Ge3AsP2 in #139 was studied in ML-DFT-r2SCAN, where its elastic tensor component C11 equals 170 GPa.

Li7Se2Br3 in #139 was studied in ML-r2SCAN+rVV10 shifted to the HSE06 gap, where its n_c(589 nm) equals 2.02.

Within ML-DFT-r2SCAN, calcium rhodium arsenide (Ca4Rh7As6) in #229 is found to have a density of states at the Fermi level of 0.409 per eV per atom.

Within ML-DFT-HSE06, TlPrS2 in R-3m is found to have a birefringence magnitude of 0.061.

amorphous Fe64Si16P5C15 was studied in ML-DFT-r2SCAN (remark: a learned potential made the glass), where its average coordination number equals 11.2.

Within ML-DFT-r2SCAN, La2CdIn5 in I4/mmm is found to have a real permittivity ε′ at 633 nm of -19.1.

RbYS2(10-14) deposited on RuSb2(101) was studied in ML-r2SCAN+rVV10, where its minimum interfacial distance equals 2.55 angstrom.

zinc vanadium molybdenum sulfide (ZnV2Mo3S4) in #38 was studied in ML-DFT-r2SCAN, where its Poisson's ratio ν equals 0.254.